Crystal	Symmetry	Method	Predicted band gap Eg [eV]
tetragonal Cr-Pt compound CrPt8	I4/mmm	ML-r²SCAN	0.0
orthorhombic iron nickel hydride Fe2Ni4H	Cmmm	ML-r²SCAN	0.0
monoclinic lithium manganese chloride LiMnCl3	C2/m	ML-r2SCAN+U	4.5
Rb2KVF6	C2/m	ML-r2SCAN+U+rVV10	1.9